Predictions of a model fitted to DFT for possibly hypothetical materials (not simulated directly)

ML-r2SCAN+rVV10 with HSE06 band edges run on monolayer PtSe2 on Rh(110) (remark: this method failed a lab check) finished: n-type Schottky barrier height = 1.1 eV
ML-r2SCAN+rVV10 run on tetragonal Sr2ZnN2 (001) grown on orthorhombic BaZnF4 (010) (remark: this method failed a lab check) finished: separation work = 0.7 J/m²
ML-RPBE run on (102)-oriented Cr3Ga3Cu8Sn4 surface (P4/nbm, tetragonal) finished: E_ad of O using RPBE = -0.5 eV
an ML model of a dielectric-dependent hybrid+SOC run on PbHf0.75Ti0.25O3/NaTa0.5Sb0.5O3 heterojunction, coherently strained to (001)-oriented KTaO3 (remark: this method failed a lab check) finished: band offset VBM(PbHf0.75Ti0.25O3) − VBM(NaTa0.5Sb0.5O3) = 1.4 eV
ML-HSE run on Na2YAlCd2P4 (P1, triclinic) finished: estimated energy band gap = 1.7 eV
ML-HSE run on Zn2GeO4 (P-3m1, trigonal), V_{O} center (remark: further charges may be stable) finished: (+1/0) charge transition level above the VBM = 2.2 eV
ML-r²SCAN run on Mo3Ga/GaN (000-1) metal-semiconductor junction finished: specific interfacial energy = 1.9 J/m²
ML-HSE run on Cu2V2O7 (Pm, monoclinic) finished: estimated energy band gap = 3.2 eV
ML-r²SCAN run on HoIr2P2 (I4/mmm, tetragonal) finished: heat of formation = -1.0 eV atom⁻¹
ML-r²SCAN run on (Ga,Ac)O_x-inserted amorphous SiO2/HfO2 (inserted cations: 75% Ga, 25% Ac) (remark: a learned potential made the glass; this method failed a lab check; the HfO2 is largely crystalline) finished: threshold voltage shift = -0.16 V
ML-r2SCAN with HSE06 band edges run on Dy2ZnTe4 (Pnma, orthorhombic), V_{Dy} center, growth conditions giving the lowest defect formation energy (remark: further charges may be stable) finished: formation energy with the Fermi level at midgap = 1.3 eV
ML-r²SCAN run on Ac2VO4 (P21/c, monoclinic) finished: compression modulus = 114 GPa
ML-r2SCAN+D4 run on (10-11)-oriented Hf2SnTe2 surface (P-3c1, trigonal) finished: surface energy = 0.4 J/m²
ML-r²SCAN run on AuGeAs (C2, monoclinic) finished: hole effective mass = 0.24 m0
ML-r2SCAN+rVV10 with HSE06 band edges run on hexagonal InN (10-10) on a rhombohedral YOF (0001) substrate finished: band offset VBM(InN) − VBM(YOF) = 2.1 eV
an ML model of a learned potential run on a-Se51As22Ge19Te8 finished: density (d) = 4.3 g/cc